ML-r2SCAN, quasi-harmonic to first order gives Sc2BiO (scandium bismuth oxide) (No. 194) an average linear CTE at 300 K (r2SCAN) of 14 ×10⁻⁶ K⁻¹.
ML-r2SCAN+rVV10 predicts that Ba4In2Se5 (R-3m) has an average linear thermal expansion coefficient at 300 K of 15 ×10⁻⁶ K⁻¹.
ML-r2SCAN, quasi-harmonic to first order gives NdPt2Si2 (neodymium platinum silicide) (No. 129) an average linear CTE at 300 K (r2SCAN) of 10 ×10⁻⁶ K⁻¹.
ML-r2SCAN predicts that K7NpCo7N8 (Cmce) has an average linear thermal expansion coefficient at 300 K of 16 ×10⁻⁶ K⁻¹.
ML-r2SCAN gives HfNi9Ge2 (hafnium nickel germanide) (No. 123) an average linear thermal expansion coefficient at 300 K of 11 ×10⁻⁶ K⁻¹.
ML-r2SCAN, quasi-harmonic to first order predicts that ordered Zr4Al0.5Ga0.5Rh (No. 8) has an average linear CTE at 300 K (r2SCAN) of 9 ×10⁻⁶ K⁻¹.
ML-r2SCAN, quasi-harmonic to first order gives MgSc3C4 (magnesium scandium carbide) (No. 221) an average linear CTE at 300 K (r2SCAN) of 9 ×10⁻⁶ K⁻¹.
ML-r2SCAN, quasi-harmonic to first order predicts that HfSn3O8 (hafnium tin oxide) (No. 13) has an average linear CTE at 300 K (r2SCAN) of 3 ×10⁻⁶ K⁻¹.
ML-r2SCAN, quasi-harmonic to first order gives HfZn3Cd7Co7Au4 (No. 227) an average linear CTE at 300 K (r2SCAN) of 16 ×10⁻⁶ K⁻¹.
ML-r2SCAN, quasi-harmonic to first order predicts that MgFe9Co4Ag2 (P-6m2) has an average linear CTE at 300 K (r2SCAN) of 14 ×10⁻⁶ K⁻¹.
ML-r2SCAN+rVV10 gives In2SnSe (indium tin selenide) (No. 122) an average linear thermal expansion coefficient at 300 K of 7 ×10⁻⁶ K⁻¹.
ML-r2SCAN, quasi-harmonic to first order gives intermetallic Ta2Ni9Cu (No. 123) an average linear CTE at 300 K (r2SCAN) of 10 ×10⁻⁶ K⁻¹.
ML-r2SCAN, quasi-harmonic to first order predicts that intermetallic RuGa2 (No. 64) has an average linear CTE at 300 K (r2SCAN) of 10 ×10⁻⁶ K⁻¹.
ML-r2SCAN, quasi-harmonic to first order predicts that Rb2TlGaF6 (rubidium thallium gallium fluoride) (No. 225) has an average linear CTE at 300 K (r2SCAN) of 24 ×10⁻⁶ K⁻¹.
ML-r2SCAN+rVV10 gives Bi2MnSe4 (P-1) an average linear thermal expansion coefficient at 300 K of 15 ×10⁻⁶ K⁻¹.
ML-r2SCAN, quasi-harmonic to first order predicts that TeSeO (No. 11) has an average linear CTE at 300 K (r2SCAN) of 22 ×10⁻⁶ K⁻¹.
ML-r2SCAN, quasi-harmonic to first order predicts that MnZn2Fe2CoO8 (No. 62) has an average linear CTE at 300 K (r2SCAN) of 6 ×10⁻⁶ K⁻¹.
ML-r2SCAN gives NaAgCdSe2 (P2/m) an average linear thermal expansion coefficient at 300 K of 22 ×10⁻⁶ K⁻¹.
ML-r2SCAN, quasi-harmonic to first order gives Ba2LuAuO4 (barium lutetium gold oxide) (No. 123) an average linear CTE at 300 K (r2SCAN) of 9 ×10⁻⁶ K⁻¹.
ML-r2SCAN, quasi-harmonic to first order predicts that BiNi4O8 (R-3) has an average linear CTE at 300 K (r2SCAN) of 7 ×10⁻⁶ K⁻¹.
ML-r2SCAN, quasi-harmonic to first order predicts that Ni2MnO5(OLi) (No. 31) has an average linear CTE at 300 K (r2SCAN) of 11 ×10⁻⁶ K⁻¹.
ML-r2SCAN, quasi-harmonic to first order gives CsMnCr2O8 (cesium manganese chromium oxide) (No. 2) an average linear CTE at 300 K (r2SCAN) of 16 ×10⁻⁶ K⁻¹.
ML-r2SCAN, quasi-harmonic to first order predicts that Np3Au3Sb4 (neptunium gold antimonide) (No. 220) has an average linear CTE at 300 K (r2SCAN) of 14 ×10⁻⁶ K⁻¹.
ML-r2SCAN predicts that Ba2ScNi2As6Pd4 (No. 136) has an average linear thermal expansion coefficient at 300 K of 15 ×10⁻⁶ K⁻¹.
ML-r2SCAN, quasi-harmonic to first order predicts that intermetallic Y3Pt4 (No. 148) has an average linear CTE at 300 K (r2SCAN) of 11 ×10⁻⁶ K⁻¹.
ML-r2SCAN gives Hf2Mg3Zr2Al6O20 (No. 227) an average linear thermal expansion coefficient at 300 K of 6 ×10⁻⁶ K⁻¹.
ML-r2SCAN gives Sc3In2CoCuNi (No. 5) an average linear thermal expansion coefficient at 300 K of 12 ×10⁻⁶ K⁻¹.
ML-r2SCAN, quasi-harmonic to first order gives CaZrTiN3 (P3m1) an average linear CTE at 300 K (r2SCAN) of 9 ×10⁻⁶ K⁻¹.
ML-r2SCAN predicts that intermetallic Nb2RhPt9 (No. 123) has an average linear thermal expansion coefficient at 300 K of 9 ×10⁻⁶ K⁻¹.
ML-r2SCAN, quasi-harmonic to first order gives Sm6Y2MgS13 (samarium yttrium magnesium sulfide) (No. 12) an average linear CTE at 300 K (r2SCAN) of 10 ×10⁻⁶ K⁻¹.
ML-r2SCAN gives Mn (No. 229) an average linear thermal expansion coefficient at 300 K of 17 ×10⁻⁶ K⁻¹.
ML-r2SCAN+rVV10 predicts that ordered ZnTe0.875S0.125 (No. 216) has an average linear thermal expansion coefficient at 300 K of 8 ×10⁻⁶ K⁻¹.